Learned estimates of DFT results for materials that may not exist (not first-principles results)

We ran ML-r²SCAN on Sr2Co5Ga4 in Fmmm, #69 and found that its unscreened plasma energy of free electrons is 2.51 eV. When YIr2Al5 in Immm, #71 is calculated with ML-r²SCAN, the unscreened plasma energy of free electrons is 4.89 eV. When YGa6Ge2IrRh5 in Imm2 is calculated with ML-r²SCAN, the unscreened plasma energy of free electrons is 3.59 eV. When Pt3AuB in C2/m, #12 is calculated with ML-r²SCAN, the unscreened plasma energy of free electrons is 5.96 eV. We ran ML-r²SCAN on BaRu2Pd9 in P6/mmm, #191 and found that its unscreened plasma energy of free electrons is 3.22 eV. When Zn24Cr6RhAu2 in P3m1, #156 is calculated with ML-r²SCAN, the unscreened plasma energy of free electrons is 3.26 eV. We ran ML-r²SCAN on MnPtZn2 in Fm-3m, #225 and found that its unscreened plasma energy of free electrons is 6.77 eV. When Lu2Pt2In in P4_2/mnm, #136 is calculated with ML-r²SCAN, the unscreened plasma energy of free electrons is 3.92 eV. We ran ML-r²SCAN on Ba12Na4Mg12Ni3Pd5 in P4/mmm and found that its unscreened plasma energy of free electrons is 2.44 eV. When Ca9Sc3Nb8Au4 in P2/c is calculated with ML-r²SCAN, the unscreened plasma energy of free electrons is 1.85 eV. When LaSrCuI in R3m, #160 is calculated with ML-r²SCAN+rVV10, the unscreened plasma energy of free electrons is 1.98 eV. When NiZn2 in P4/mmm, #123 is calculated with ML-r²SCAN, the unscreened plasma energy of free electrons is 6.72 eV. When TiCr3CuNi5 in I4/mmm, #139 is calculated with ML-r²SCAN, the unscreened plasma energy of free electrons is 2.47 eV. We ran ML-r²SCAN on InNb4N6 in Cmcm and found that its unscreened plasma energy of free electrons is 2.86 eV. We ran ML-r²SCAN on Np4P2S in R-3m, #166 and found that its unscreened plasma energy of free electrons is 2.06 eV. We ran ML-r²SCAN on MoNi4Pd in F-43m, #216 and found that its unscreened plasma energy of free electrons is 3.17 eV. When Ba3W2Zn3 in Cmcm, #63 is calculated with ML-r²SCAN, the unscreened plasma energy of free electrons is 2.17 eV. When Zr5HfIr6 in Immm, #71 is calculated with ML-r²SCAN, the unscreened plasma energy of free electrons is 4.22 eV. When Ca2Ag8As in Amm2, #38 is calculated with ML-r²SCAN, the unscreened plasma energy of free electrons is 3.91 eV. When Mg5Zn6Al in Immm, #71 is calculated with ML-r²SCAN, the unscreened plasma energy of free electrons is 8.12 eV. We ran ML-r²SCAN on Zr3Sc5Zn10 in R3, #146 and found that its unscreened plasma energy of free electrons is 2.09 eV. We ran ML-r²SCAN on TiTaAuRu in P4mm, #99 and found that its unscreened plasma energy of free electrons is 3.89 eV. We ran ML-r²SCAN+rVV10 on Th2C in R-3m, #166 and found that its unscreened plasma energy of free electrons is 4.27 eV. When SrSe3Sb3 in R-3, #148 is calculated with ML-r²SCAN+rVV10, the unscreened plasma energy of free electrons is 1.98 eV. When Pd4Ag3 in R-3m is calculated with ML-r²SCAN, the unscreened plasma energy of free electrons is 5.94 eV. When Ca4Pd2AuAg in R-3m, #166 is calculated with ML-r²SCAN, the unscreened plasma energy of free electrons is 5.35 eV. We ran ML-r²SCAN on Sc8Rh3Ti in P4/mmm, #123 and found that its unscreened plasma energy of free electrons is 2.43 eV. We ran ML-r²SCAN on YCuGeW in P4/nmm, #129 and found that its unscreened plasma energy of free electrons is 3.49 eV. We ran ML-r²SCAN on PtMn2Fe5 in I4/mmm, #139 and found that its unscreened plasma energy of free electrons is 4.06 eV. When VFe3BPd2Rh6 in P1, #1 is calculated with ML-r²SCAN, the unscreened plasma energy of free electrons is 3.27 eV. When VFe5MoRh5 in Pm, #6 is calculated with ML-r²SCAN, the unscreened plasma energy of free electrons is 3.27 eV. We ran ML-r²SCAN on Si2Ni3Ge4PtAu6 in P2_1/m, #11 and found that its unscreened plasma energy of free electrons is 4.46 eV.